# Properties predicted by machine learning for materials that may not exist

| Formula | Symmetry | Case | Method | Remark | Result |
|---|---|---|---|---|---|
| (112)-oriented CaCdO₂ surface | P4̄m2 | - | ML-r2SCAN meta-GGA | - | ionization energy 4.64 eV |
| IrO₂(110)/1L-MoSi₂N₄ contact | - | - | ML-r2SCAN+rVV10 | - | unrelaxed work of separation 0.51 J/m² |
| amorphous 57.5Bi₂O₃-42.5TeO₂ (mol%) | - | - | ML-r2SCAN meta-GGA | a learned potential made the glass | static dielectric constant 26.7 |
| MoN(112̄0)/SrCaSn(001) interface | - | - | ML-r2SCAN+rVV10 with HSE06 band edges | this method failed a lab check | electron barrier 0.49 eV |
| barium selenide | Fm3̄m | native Ba interstitial (Baᵢ) | ML-r2SCAN+rVV10 with HSE06 band edges | further charges may be stable | transition level above valence band (+1/0) 2.73 eV |
| Pbcm TlF(100) on Pnna GeAsSe(001) | - | - | ML-r2SCAN+rVV10 with HSE06 band edges | - | valence offset (film less substrate) -0.19 eV |
| SiOSe | P2₁3 | - | ML-r2SCAN meta-GGA | - | mean lattice thermal conductivity with one isotope of each element at 300 K by the Boltzmann equation in r2SCAN 1.90 W/(m K) |
| AgTaO3/La0.5Bi0.5InO3 on SrTiO3(001) | - | - | an ML model of a dielectric-dependent hybrid + spin-orbit coupling | this method failed a lab check | electron barrier from the first layer into the second 0.88 eV |
| BaAgP | P31m | neutral Ag-site vacancy (V(Ag)), Ag-rich | ML-r2SCAN meta-GGA | - | formation energy 0.35 eV |
| Y₄MnFe₂GaO₁₂ | P2₁/c | - | ML-HSE06 hybrid DFT | - | estimated band gap 2.49 eV |
| Ge₉TeSe₂S₆ | P4/mmm | - | ML-r2SCAN meta-GGA | - | phonon-limited resistivity at 300 K 66 μΩ cm |
| amorphous 70.5HfO₂-24.2SiO₂-5.3Al₂O₃ (mol%) | - | - | ML-r2SCAN with HSE06's shift | a learned potential made the glass; this method failed a lab check | estimated Tauc gap 5.73 eV |
| lutetium tungstate | C2/c | - | ML-PBE0 | - | formation energy -2.69 eV/atom |
| amorphous B21Te79 | - | - | ML-r2SCAN with HSE06's shift | a learned potential made the glass; this method failed a lab check | estimated Tauc gap 0.83 eV |
| a-SiO₂/a-HfO₂ interface with Yb–Th oxide interlayer (cation ratio 75:25) | - | - | ML-r2SCAN meta-GGA | a learned potential made the glass; this method failed a lab check; the HfO2 is largely crystalline | threshold shift -0.271 V |
| largely disordered CaZr–Al₂O₃ interface | - | - | ML-r2SCAN meta-GGA | a learned potential made the glass; this method failed a lab check | effective work function 3.23 eV |
| Be₂B₂O₅ | Cm | - | ML-r2SCAN meta-GGA | - | bulk modulus 216 GPa |
| Sr₃ScSb₂ | Immm | - | ML-r2SCAN+rVV10 | - | plasma frequency 1.56 eV |
| Y₃Zr₅TiN₉ | P3 | - | ML-r2SCAN, from the Fermi surface | - | mean plasma frequency 4.77 eV |
| Cd3SeS2 | Fdd2 | Dy on Cd's site, in the growth that favours it most | ML-r2SCAN+rVV10 with HSE06 band edges | further charges may be stable | formation energy with Fermi level in mid gap 0.45 eV |
| amorphous P₂₂S₆₇Te₁₁ | - | - | ML-r2SCAN meta-GGA | a learned potential made the glass | static dielectric constant 8.7 |
| Ru2AlSb4 | P-4m2 | - | ML-r2SCAN+rVV10 | - | formation energy -0.18 eV/atom |
| Sr₄LiAg₂ | C2/m | - | ML-r2SCAN meta-GGA | - | plasma frequency 2.96 eV |
| BaLi₆YAl₂In₂ | C2/m | - | ML-r2SCAN meta-GGA | - | plasma frequency 2.85 eV |
| Si₃PtCd | P42₁2 | - | ML-r2SCAN meta-GGA | - | bulk modulus 115 GPa |
| Hf(SeO3)2 | P21/c | O migration by the interstitial mechanism, charge: 1, path: the easiest | ML-HSE06 on a learned potential's paths | - | migration barrier 0.71 eV |
| CsNaHfO₃ | R32 | - | ML-r2SCAN meta-GGA | - | static dielectric constant 10.6 |
| Dy₃Tl₅ | Cmcm | interstitial Tl diffusion, path: the easiest | ML-r2SCAN on a learned potential's paths | - | migration barrier 0.22 eV |
| SiTeO | I2₁2₁2₁ | - | ML-HSE06 with spin-orbit coupling | - | estimated band gap 1.69 eV |
| Na(110) on SrO(110) (rock salt structure) | - | - | ML-r2SCAN+rVV10 | this method failed a lab check | work of separation 0.89 J/m² |
| Zn₀.₆₂₅Mg₀.₃₇₅S₀.₉₃₇₅Te₀.₀₆₂₅/GaSb₀.₂₅As₀.₇₅ heterojunction, coherently strained to (001)-oriented GaAs | - | - | ML-HSE06 + spin-orbit coupling | this method failed a lab check | electron barrier from the first layer into the second -0.23 eV |
| SrZrN₂ | R3̄m | H interstitial (Hᵢ), in the growth that favours it most | ML-r2SCAN with HSE06 band edges | further charges may be stable | formation energy with Fermi level in mid gap 0.40 eV |